Estimates for ideal, clean interfaces

According to ML-estimated r2SCAN+rVV10, HfO2 (210) (Pca2_1) on ZrS3 (001) (P2_1/m) has an interfacial work of separation of 0.41 J/m2. According to ML-estimated r2SCAN+rVV10, Sr2Si (001) (Pnma) on SiO2 (101) (P4_12_12) has an interfacial work of separation of 2.89 J/m2. At the ML-estimated r2SCAN+rVV10 level, La (001) bonded to Ca-terminated CaSnO3 (010) (remark: this method failed a lab check: a work of adhesion's change between two substrates) shows an interfacial work of separation of 1.32 J/m2. At the ML-estimated r2SCAN+rVV10 level, P63/mmc Zr(0001) on I-4 Zr3Te(110) shows an interfacial work of separation of 3.64 J/m2. At the ML-estimated r2SCAN+rVV10 level, Co (0001) bonded to polar orthorhombic hafnia-structured HfO2 (100) (remark: this method failed a lab check: a work of adhesion's change between two substrates) shows an interfacial work of separation of 1.44 J/m2. According to ML-estimated r2SCAN+rVV10, P2/c GdTaO4(001) on R3m MoS2(0001) has an interfacial work of separation of 0.41 J/m2. At the ML-estimated r2SCAN+rVV10 level, HoRh (100) (Pm-3m) on Ti5Si3 (10-10) (P6_3/mcm) shows an interfacial work of separation of 4.45 J/m2. According to ML-estimated r2SCAN+rVV10, MnIr (110) (P4/mmm) on CaCd2As2 (0001) (P-3m1) (remark: this method failed a lab check: work of separation) has an interfacial work of separation of 2.14 J/m2.